Machine-learning estimates, not calculations

{"compound": "LuMg(100) (Pm3̄m) grown on Mo₂B(001) (I4/mcm)", "method": "ML-r2SCAN+rVV10", "work of separation W_sep [J m⁻²]": 3.4}
{"compound": "Co₂MnSi(110) (Fm3̄m) grown on KHoS₂(101̄4) (R3̄m)", "method": "ML-r2SCAN+rVV10", "remark": "this method failed a lab check: work of separation", "work of separation W_sep [J m⁻²]": 1.2}
{"compound": "Au(100) (Fm3̄m) grown on BN(110) (F4̄3m)", "method": "ML-r2SCAN+rVV10", "remark": "this method failed a lab check: work of separation", "work of separation W_sep [J m⁻²]": 0.7}
{"compound": "PbI₂(0001) (P6₃mc) grown on BaH₂(001) (Pnma)", "method": "ML-r2SCAN+rVV10", "work of separation W_sep [J m⁻²]": 0.2}
{"compound": "SmRh(110) (Pm3̄m) grown on TiO₂(100) (P4₂/mnm)", "method": "ML-r2SCAN+rVV10", "remark": "this method failed a lab check: work of separation", "work of separation W_sep [J m⁻²]": 1.8}
{"compound": "P6/mmm TaB2(0001) on Pnma YFeO3(110)", "method": "ML-r2SCAN+rVV10", "remark": "this method failed a lab check: work of separation", "work of separation W_sep [J m⁻²]": 2.5}
{"compound": "PdSi(101) (Pnma) grown on Nb₆C₅(110) (C2/m)", "method": "ML-r2SCAN+rVV10", "work of separation W_sep [J m⁻²]": 3.2}
{"compound": "Cmcm YSi(111) on P63/mmc Ru(10-10)", "method": "ML-r2SCAN+rVV10", "work of separation W_sep [J m⁻²]": 3.8}